an ML model of the study of a defect (r²SCAN, against HSE06's band edges, with one trapped carrier's self-interaction removed) predicts that interstitial H in GaTaO4 [P2/c] (remark: further charges may be stable) has an E<sub>f</sub>(defect) at E<sub>F</sub> = (E<sub>V</sub> + E<sub>C</sub>)/2 for the most favorable chemical potentials of 0.14 eV.
ML-r²SCAN+rVV10 gives the (12-32) face of rubidium magnesium fluoride RbMgF<sub>3</sub> [R3c] a surface energy per unit area of 0.81 J/m2.
ML-r²SCAN+rVV10 gives a film of TiSi(001) on KLuS<sub>2</sub>(0001) (remark: this method failed a lab check) a work of separation (WoS) of 0.31 J/m2.
an ML model of the study of a defect (r²SCAN+rVV10, against HSE06's band edges) gives lithium substituting for magnesium in Mg<sub>3</sub>Se<sub>2</sub>S [Cc] (remark: further charges may be stable) an E<sub>f</sub>(defect) at E<sub>F</sub> = (E<sub>V</sub> + E<sub>C</sub>)/2 for the most favorable chemical potentials of 0.33 eV.
an ML model of a learned potential gives a-(Y<sub>2</sub>O<sub>3</sub>)<sub>0.381</sub>(Al<sub>2</sub>O<sub>3</sub>)<sub>0.203</sub>(SiO<sub>2</sub>)<sub>0.305</sub>(Sc<sub>2</sub>O<sub>3</sub>)<sub>0.11</sub> a density ρ of 4.07 g/cc.
ML-r²SCAN+U+rVV10 gives KMgTiBr6 [Cc] an effective hole mass of 11.1 m_0.
ML-r²SCAN gives MoHg<sub>2</sub>SnMg<sub>6</sub>O<sub>12</sub> [C2/c] (remark: without LO-TO splitting) a highest optical phonon frequency at Γ of 733 cm^-1.
ML-r²SCAN predicts that a crystalline AuW gate on HfSiO<sub>4</sub> (remark: a learned potential made the glass) has a work of separation W<sub>sep</sub> without relaxation of 1.22 J/m2.
ML-r²SCAN predicts that ScIr on top of Si(111) has an interfacial energy of 0.40 J/m2.
ML-r²SCAN predicts that WZnB [Pnma] has an estimated E<sub>gap</sub> of 0.00 eV.
ML-r²SCAN gives In<sub>9</sub>AlBaTe<sub>10</sub>S<sub>2</sub> [I222] a lattice contribution to the thermal conductivity at 300 K (directional average, single isotope per element, r2SCAN + BTE) of 0.47 W/(m·K).
ML-r²SCAN predicts that the (1 0 0) face of Zn<sub>2</sub>UO<sub>10</sub>N<sub>2</sub> [C2/m] (from the bulk band edges) has a VBM depth below vacuum of 7.78 eV.
ML-HSE06 + SOC gives CdSe/In0.125Al0.875As0.25Sb0.75 on GaSb(001) (remark: this method failed a lab check) a VBO (CdSe relative to In<sub>0.125</sub>Al<sub>0.875</sub>As<sub>0.25</sub>Sb<sub>0.75</sub>) of -1.08 eV.
ML-r²SCAN predicts that the (1 0 -1) face of strontium aluminum oxide Sr<sub>3</sub>Al<sub>2</sub>O<sub>6</sub> [P2<sub>1</sub>/c] has a surface energy per unit area of 1.03 J/m2.
ML-r²SCAN with hybrid band edges predicts that amorphous In0.6Al0.4O1.5 on GaN (remark: a learned potential made the glass; this method failed a lab check) has a conduction band offset (In<sub>0.6</sub>Al<sub>0.4</sub>O<sub>1.5</sub> relative to GaN) of -0.68 eV.
ML-r²SCAN+rVV10 with HSE06 band edges predicts that La<sub>2</sub>Si<sub>2</sub>O<sub>7</sub>(001) on YCuS<sub>2</sub>(001), lattice match 2 has a VBO (La<sub>2</sub>Si<sub>2</sub>O<sub>7</sub> relative to YCuS<sub>2</sub>) of -2.33 eV.
ML-r²SCAN+rVV10 predicts that the (10-14) face of strontium cadmium sulfide SrCdS<sub>2</sub> [R-3m] has a VBM depth below vacuum of 4.97 eV.
ML-r²SCAN gives an isolated Sn solute atom in Ni [Fm-3m] a solution enthalpy referenced to the pure solute element of 0.05 eV.
ML-r²SCAN+rVV10 gives the (0 1 0) face of tin telluride SnTe [Pbca] a VBM depth below vacuum of 4.51 eV.
ML-r²SCAN+rVV10 gives a-Si<sub>0.95</sub>Sr<sub>0.05</sub>O<sub>0.466</sub>N<sub>0.99</sub> (remark: a learned potential made the glass) an energy of formation of -1.61 eV atom⁻¹.
ML-r²SCAN+U predicts that Hf<sub>3</sub>AlB<sub>2</sub>Mo<sub>9</sub>O<sub>24</sub> [P2<sub>1</sub>] has an effective hole mass of 15.5 m_0.
ML-r²SCAN0 gives ordered Ba<sub>1.5</sub>Ca<sub>1.5</sub>ZnO<sub>4</sub> [P1] a low-frequency dielectric constant of 17.0.
ML-HSE predicts that amorphous Si69Sc31 oxide (remark: a learned potential made the glass) has an estimated band gap including tail states of 5.63 eV.
ML-r²SCAN gives Ga3ZnO [Cmcm] a bulk resistivity at room temperature of 24.3 μΩ·cm.